Task: estimate the ML-DFT (r2SCAN) result for the (011) La2Ga6Co3Si surface in Pnma, orthorhombic.
Answer: r²SCAN adsorption energy of H2O -0.75 eV

Task: estimate the ML-RPBE result for the (10-1) surface of Hf2Mn3Si in C2/m.
Answer: DFT-RPBE adsorption energy E_ads of C 0.76 eV

Q: What does ML-DFT (r2SCAN) give for the (010) MoAl2C surface in Cmcm, orthorhombic?
A: The adsorption energy E_ads of N at the r2SCAN level is -1.13 eV.

Q: What does ML-RPBE give for the (301) Pt4Sm4Al surface in I4/mmm, tetragonal?
A: The DFT-RPBE adsorption energy E_ads of H is -0.48 eV.

Task: estimate the ML-RPBE result for the (110) YNiBi surface in P4/nmm, tetragonal.
Answer: DFT-RPBE adsorption energy E_ads of H -0.62 eV

Q: What does ML-DFT (r2SCAN) give for the (110) OsNbO4 surface in I41/a, tetragonal?
A: The adsorption energy E_ads of H at the r2SCAN level is -0.72 eV.

Q: What does an ML model of the study of adsorption in HSE06+D4 (starting from r²SCAN's structures) give for the (100) surface of Mn3Ge in Pm-3n?
A: The H2O adsorption energy (HSE06+D4) is -0.77 eV.

Task: estimate the ML-BEEF-vdW, on RPBE's structures result for the (201) Ag3ZnGa2 surface in Pmmn, orthorhombic.
Answer: E_ads(H) from BEEF-vdW 0.31 eV

Task: estimate the ML-RPBE result for the (10-11) Li2Ca4Co2Ni3Ge4 surface in P-62m, hexagonal.
Answer: DFT-RPBE adsorption energy E_ads of H -0.65 eV

Q: What does ML-BEEF-vdW, on RPBE's structures give for the (112) surface of BaSi2 in I41/amd?
A: The BEEF-vdW-computed energy of adsorption for CO is -0.64 eV.

Q: What does an ML model of the study of adsorption in HSE06+D4 (starting from r²SCAN's structures) give for the (0001) surface of Sr5Nb4O15 in P-3m1?
A: The CO adsorption energy (HSE06+D4) is -0.44 eV.

Q: What does ML-DFT (r2SCAN) give for the (1-10) Cu9Ge2P3Pd6 surface in P1, triclinic?
A: The adsorption energy E_ads of F at the r2SCAN level is -0.70 eV.

Task: estimate the ML-RPBE result for the (110) surface of Y20In9Cu3 in P4/mmm.
Answer: DFT-RPBE adsorption energy E_ads of H -1.03 eV

Task: estimate the ML model of the study of adsorption in HSE06 (starting from r²SCAN's structures) result for the (111) TiSi surface in Cmcm, orthorhombic.
Answer: energy of sulfur adsorption with the Heyd–Scuseria–Ernzerhof (HSE06) functional -1.72 eV

Task: estimate the ML model of the study of adsorption in HSE06 (starting from r²SCAN's structures) result for the (100) FeCuZn surface in Pbcm, orthorhombic.
Answer: adsorption energy E_ads of CH3 calculated with the HSE06 hybrid functional 0.69 eV

Q: What does ML-DFT (r2SCAN) give for the (221) ScZr4In surface in Cmmm, orthorhombic?
A: The r²SCAN adsorption energy of OOH is 1.32 eV.

Q: What does ML-RPBE give for the (110) surface of Ca3Ni3Si2 in Cmcm?
A: The DFT-RPBE adsorption energy E_ads of O is -1.74 eV.

Task: estimate the ML model of the study of adsorption in HSE06+D4 (starting from r²SCAN's structures) result for the (101) surface of TiS2 in P42/mnm.
Answer: NH3 adsorption energy (HSE06+D4) -1.10 eV

Q: What does ML-DFT (r2SCAN) give for the (211) CoPd3O4 surface in Pm-3n, cubic?
A: The r²SCAN adsorption energy of CO is -1.89 eV.

Q: What does ML-RPBE give for the (110) Ga2GeO5 surface in Pnnm, orthorhombic?
A: The DFT-RPBE adsorption energy E_ads of O is 3.37 eV.

Task: estimate the ML-RPBE result for the (20-21) ZrSiGeO6 surface in P3221, trigonal.
Answer: DFT-RPBE adsorption energy E_ads of O 2.67 eV

Q: What does ML-RPBE give for the (112) surface of Ni3Ag in I4/mmm?
A: The DFT-RPBE adsorption energy E_ads of O is 0.25 eV.

Task: estimate the ML model of the study of adsorption in HSE06+D4 (starting from r²SCAN's structures) result for the (10-1) Be2TiO4 surface in P21/c, monoclinic.
Answer: ΔE_ads of F (HSE06-D4) 1.22 eV

Task: estimate the ML-DFT (r2SCAN) result for the (010) Sr3Al2 surface in Cmmm, orthorhombic.
Answer: r²SCAN adsorption energy of NH3 -0.68 eV